Calculated results with some random noise added

According to approximate HSE06, C on N's site next to Zn on Al's site in wurtzite AlN (P63mc) (remark: C_N–Zn_Al(+4) can rearrange into a lower defect; C_N–Zn_Al(+4) may not be converged; C_N–Zn_Al(+3) has rearranged away from the named sites) has a (+4/+3) transition level below the conduction band of 4.5 eV.
At the approximate HSE06 level, an O vacancy paired with an O vacancy in θ-Al₂O₃ shows a (0/−1) acceptor level above the valence band of 5.68 eV.
At the approximate r2SCAN level, Sᵢ diffusion in rutile SnO₂ (+2 charge state) shows a migration energy (Em) parallel to [0 0 1] of 1.4 eV.
According to approximate HSE06, F at the O position paired with an O vacancy in wurtzite BeO has an association energy for Fermi level in the middle of the gap (isolated defects minus complex) of 0.32 eV.
At the approximate HSE06 level, an Al vacancy paired with H in an interstitial position in rhombohedral LaAlO₃ (R3̄c, No. 167) (remark: the host may rearrange around v_Al–H_i(+1); the host may rearrange around v_Al–H_i(0)) shows a (+1/0) donor level below the conduction band of 4.42 eV.
According to approximate HSE06, Al at the Si position paired with Hf at the Si position in alpha-quartz SiO₂ (P3₂21, No. 154) has an association energy for neutral pair from neutral constituents (isolated defects minus complex) of -0.05 eV.
According to approximate HSE06, Be at the Ga position paired with Ge at the Ga position in GaN has an association energy for (Be(Ga)–Ge(Ga)) (q = 0) formed from Be(Ga) (q = -1) + Ge(Ga) (q = +1) (isolated defects minus complex) of 0.4 eV.
According to approximate HSE06, Ca migration by the interstitial mechanism in InP (F-43m) (zinc-blende, charge +2) has a three-dimensional migration energy of 1.2 eV.
According to approximate HSE06, P on a lattice site paired with the vacancy in cubic diamond (C) has an association energy for (P(C)–V(C)) (q = 0) formed from P(C) (q = +1) + V(C) (q = -1) (isolated defects minus complex) of 5.74 eV.
At the approximate HSE06 level, Zr at the Ga position paired with H in an interstitial position in β-Ga₂O₃ shows an association energy for (Zr(Ga)–Hᵢ) (q = +2) formed from Zr(Ga) (q = +1) + Hᵢ (q = +1) (isolated defects minus complex) of -0.29 eV.
At the approximate HSE06 level, Zn on Y's site in cubic Y2O3 (Ia-3) (remark: some electrons of Zn_Y(-3) may be the host's own) shows a (−1/−3) transition level above the valence band of 4.81 eV.
At the approximate HSE06 level, interstitial F next to interstitial H in monoclinic HfO2 (P21/c) (remark: F_i–H_i can rearrange into a lower defect; the host may rearrange around F_i(0); F_i can rearrange into a lower defect) shows an association energy for (Fᵢ–Hᵢ) (q = +1) formed from Fᵢ (q = 0) + Hᵢ (q = +1) (isolated defects minus complex) of 0.5 eV.
According to approximate r2SCAN, vacancy-mediated Re diffusion on the Ru sublattice in Ru has a three-dimensional migration energy of 2.68 eV.
According to approximate HSE06, Al at the Zr position paired with Ga at the Hf position in monoclinic ordered Hf₀.₅Zr₀.₅O₂ (Pc, No. 7) (an ordered alloy) (remark: some electrons of Al_Zr–Ga_Hf(-4) may be the host's own; the host may rearrange around Al_Zr–Ga_Hf(-4); some electrons of Ga_Hf(-3) may be the host's own; the host may rearrange around Ga_Hf(-3)) has an association energy for (Al(Zr)–Ga(Hf)) (q = -4) formed from Al(Zr) (q = -1) + Ga(Hf) (q = -3) (isolated defects minus complex) of 0.06 eV.
At the approximate HSE06 level, C at the As position paired with O at the As position in AlAs shows a (0/−2) transition level above the valence band of 1.62 eV.
According to approximate HSE06, N at the O position paired with S at the O position in ZnO (remark: N_O–S_O can rearrange into a lower defect) has an association energy for (N(O)–S(O)) (q = +1) formed from N(O) (q = +1) + S(O) (q = 0) (isolated defects minus complex) of 0.85 eV.